monoclinic NaAgZrSeS2 (P2_1/m, no. 11)
functional: ML-r2SCAN meta-GGA
vibrational free energy (200 K): 3.6 meV/atom

monoclinic AuGeSiNi3 (Cm, no. 8)
functional: ML-r2SCAN meta-GGA
vibrational free energy (200 K): 12.5 meV/atom

monoclinic NiPtS4 (P2/m, no. 10)
functional: ML-r2SCAN+rVV10
vibrational free energy (200 K): 34.3 meV/atom

monoclinic Ca2MnGeO6 (P2_1/c, no. 14)
functional: ML-r2SCAN+U
vibrational free energy (200 K): 60.6 meV/atom

melilite-type Gd2Be2GeO7
functional: ML-r2SCAN meta-GGA
vibrational free energy (200 K): 72.3 meV/atom

triclinic VO(SO4)·6H2O (P-1, no. 2)
functional: ML-r2SCAN+U
vibrational free energy (200 K): 183.0 meV/atom

SrNi2As2 (I4/mmm)
functional: ML-r2SCAN meta-GGA
vibrational free energy (200 K): -0.7 meV/atom

hexagonal CuAuTi2O4 (P-6m2, no. 187)
functional: ML-r2SCAN meta-GGA
vibrational free energy (200 K): 47.2 meV/atom

cubic ordered BeSe0.125S0.875 (P2_13, no. 198)
functional: ML-r2SCAN meta-GGA
vibrational free energy (200 K): 64.2 meV/atom

orthorhombic Mg3In2Ga4Sn3As12 (Amm2, no. 38)
functional: ML-r2SCAN meta-GGA
vibrational free energy (200 K): 5.2 meV/atom

orthorhombic Pt3Ni4 (Immm, no. 71)
functional: ML-r2SCAN meta-GGA
vibrational free energy (200 K): 7.3 meV/atom

tetragonal LaCuI4 (P4/nbm, no. 125)
functional: ML-r2SCAN+rVV10
vibrational free energy (200 K): -29.7 meV/atom

orthorhombic ordered Cd0.5Zn0.5O (Pmn2_1, no. 31)
functional: ML-r2SCAN meta-GGA
vibrational free energy (200 K): 34.9 meV/atom

Sm7Mn9O28 (Pm)
functional: ML-r2SCAN+U
vibrational free energy (200 K): 59.3 meV/atom

TbSi2Bi2B5 (P21)
functional: ML-r2SCAN meta-GGA
vibrational free energy (200 K): 62.2 meV/atom

rhombohedral Ti3PtO8 (R-3m, no. 166)
functional: ML-r2SCAN+rVV10
vibrational free energy (200 K): 64.5 meV/atom

monoclinic EuSbO4 (C2/c, no. 15)
functional: ML-r2SCAN meta-GGA
vibrational free energy (200 K): 55.3 meV/atom

monoclinic RhP3O9 (Cc, no. 9)
functional: ML-r2SCAN+U
vibrational free energy (200 K): 93.9 meV/atom

orthorhombic FrLiAmO3 (Cmcm, no. 63)
functional: ML-r2SCAN+U
vibrational free energy (200 K): 29.4 meV/atom

Y5V3 (P63/mcm)
functional: ML-r2SCAN meta-GGA
vibrational free energy (200 K): -7.7 meV/atom

orthorhombic CsLu2Ag3Te5 (Cmcm, no. 63)
functional: ML-r2SCAN+rVV10
vibrational free energy (200 K): -28.5 meV/atom

tetragonal ZnLuAlO4 (P4_1, no. 76)
functional: ML-r2SCAN+U
vibrational free energy (200 K): 60.4 meV/atom

NaSbO3 (Fd-3m)
functional: ML-r2SCAN meta-GGA
vibrational free energy (200 K): 56.9 meV/atom

rhombohedral YSnTe3 (R3m, no. 160)
functional: ML-r2SCAN+rVV10
vibrational free energy (200 K): -22.0 meV/atom